Rough figures, taken from calculations and perturbed at random

monoclinic HfO2, Ba-Ba pair (Ba_Hf–Ba_Hf)
functional: approximate HSE
remark: the host may rearrange around Ba_Hf(0)
pair binding energy (neutral defects, positive if bound): 1.68 eV